These calculated values have been blurred a little, so none is exact

Crystal & Space group & System & Method & Remark & Result \\
\hline
4H-SiC & - & B_C-B_Si complex & approximate HSE06 & at or just beyond a band edge in HSE06 & thermodynamic charge transition level (+1/0) from the valence band 0.22 eV \\
HfO2 & Pca21 & complex of C replacing an O atom and Ta at a Hf site & approximate HSE06 & - & binding energy for all-neutral constituents 2.33 eV \\